A fitted model's guesses for known or invented materials (not first-principles results):

magnesium silicon arsenide (I-42d) | ML-r2SCAN meta-GGA | static dielectric constant 10.9